VTa2Mg2O8 (space group C2/c, monoclinic); ML-r2SCAN+U and HSE06; high-frequency dielectric constant ε∞: 4.07
Na2Ga3MoF14 (space group R-3); ML-DFT-HSE06; high-frequency dielectric constant ε∞: 2.12